Estimates, from a fitted model

For MnPdGa (F$\bar{4}$3m, No. 216), the room-temperature ML-estimated electrical resistivity is 32 μΩ·cm.